Machine-learning estimates, not calculations

{"formula": "zinc-blende SiGe", "sg": "F-43m", "case": "first-neighbour pair formed by a single Na interstitial and an extra H atom between lattice sites, an ordered alloy", "xc": "ML-HSE06", "remark": "shallow levels aren't counted", "location of ε(+2/0) above the valence band edge [eV]": 0.03}